At the ML-r2SCAN+rVV10 level, the (101) surface of Cd3V2O8 (P21) (from the bulk band edges) shows an ionization potential of 7.31 eV.
According to ML-r2SCAN+U, the MoTe3O12 (010) surface (P2_1) (from the bulk band edges) has an ionization potential of 9.83 eV.
At the ML-r2SCAN level, the ordered MgSe0.2Te0.8 (301) surface (I4/mmm) (from the bulk band edges) shows an ionization potential of 4.82 eV.
According to ML-HSE06, the (010) surface of Ra2HfH7Au7S11 (Aem2) (from the bulk band edges) has an ionization potential of 5.89 eV.
According to ML-r2SCAN, the Sr2GeB2O7 (100) surface (P-42_1m) (from the bulk band edges) has an ionization potential of 6.35 eV.
According to ML-r2SCAN, the calcium metaniobate (10-1) surface (C2/m) (from the bulk band edges) has an ionization potential of 7.61 eV.
According to ML-r2SCAN, the Y2LaN3O12 (110) surface (Amm2) (from the bulk band edges) has an ionization potential of 7.54 eV.
At the ML-HSE06 level, the (31-1) surface of Sr2V3O8 (C2/m) (from the bulk band edges) shows an ionization potential of 5.69 eV.
At the ML-HSE06 level, the ordered Mg0.4375Zn0.5Hg0.0625Te (201) surface (C2/m) (from the bulk band edges) shows an ionization potential of 5.88 eV.
According to ML-HSE06, the strontium oxide (0001) surface (P6_3/mmc) (from the bulk band edges) has an ionization potential of 4.59 eV.
At the ML-HSE06 level, the strontium metaniobate (001) surface (P4_2/mnm) (from the bulk band edges) shows an ionization potential of 5.69 eV.
At the ML-r2SCAN level, the Sc3SbO7 (011) surface (C222_1) (from the bulk band edges) shows an ionization potential of 6.99 eV.